Machine-learning estimates, not calculations

Compound, Space group, System, Method, Migration barrier [eV]
ordered ferroelectric HZO, -, "diffusion of interstitial Fe, neutral charge state", estimated DFT (r2SCAN), 1.11
orthorhombic nickel monosilicide, -, vacancy-assisted diffusion of substitutional Zn on Si sites, surrogate DFT (r2SCAN), 1.7
diamond-cubic germanium, -, "vacancy-assisted diffusion of substitutional Br on Ge sites, 1+ charge state", estimated DFT (r2SCAN), 1.52
fluorite-type cobalt disilicide, -, vacancy-assisted diffusion of substitutional Mo on Si sites, ML-DFT (r2SCAN), 2.13
Al2O3, C2/m, "Sb migration by the interstitial mechanism, θ-phase, charge +3", ML-estimated DFT (r2SCAN), 1.41
diamond-cubic silicon, -, "vacancy-assisted diffusion of substitutional Li on Si sites, 1+ charge state", ML-estimated DFT (r2SCAN), 1.45
CdTe, F-43m, "P migration by the interstitial mechanism, zinc-blende, charge +5", ML-predicted DFT (r2SCAN), 1.72
β-gallia, -, "diffusion of interstitial Cr, 2+ charge state", ML-predicted DFT (r2SCAN), 0.66
SiC, P63mc, "F migration by the vacancy mechanism, 4H, on Si's site, paired with a vacancy of Si, charge 0", ML-estimated DFT (r2SCAN), 6.3
rutile germanium oxide, -, "diffusion of interstitial Ga, 3+ charge state", estimated DFT (r2SCAN), 0.3
zinc-blende ZnTe, -, "diffusion of interstitial Hf, neutral charge state", surrogate DFT (r2SCAN), 1.14
rock-salt magnesia, -, "diffusion of interstitial Cu, 2+ charge state", surrogate hybrid DFT (HSE06), 0.52
rhombohedral lanthanum aluminum oxide, -, "diffusion of interstitial Sn, 4+ charge state", estimated DFT (r2SCAN), 2.21
wurtzite aluminum nitride, -, "diffusion of interstitial Ta, 1+ charge state", ML-predicted hybrid DFT (HSE06), 1.86
diamond-cubic carbon, -, "diffusion of interstitial Ba, 2+ charge state", estimated hybrid DFT (HSE06), 3.21
monoclinic hafnium dioxide, -, "diffusion of interstitial Ti, 3+ charge state", ML-estimated DFT (r2SCAN), 2.59
tetragonal zirconium oxide, -, "diffusion of interstitial Pt, neutral charge state", ML-predicted DFT (r2SCAN), 1.52
zinc-blende indium(III) phosphide, -, "vacancy-assisted diffusion of substitutional Cu on In sites, 5- charge state", estimated DFT (r2SCAN), 1.8
zircon-type ZrSiO4, -, "diffusion of interstitial Pd, 2+ charge state", estimated hybrid DFT (HSE06), 0.86
zinc-blende gallium(III) arsenide, -, "diffusion of interstitial Si, 1+ charge state", surrogate DFT (r2SCAN), 0.83
SnO, P4/nmm, "Mo migration by the interstitial mechanism, tetragonal, charge +2", ML-predicted hybrid DFT (HSE06), 1.22
zinc-blende ZnSe, -, "vacancy-assisted diffusion of substitutional S on Se sites, 2+ charge state", ML-estimated DFT (r2SCAN), 1.53
rhombohedral lithium tantalate, -, "diffusion of interstitial S, 2- charge state", ML-predicted DFT (r2SCAN), 1.24
anatase titania, -, "diffusion of interstitial Lu, 3+ charge state", ML-estimated DFT (r2SCAN), 1.41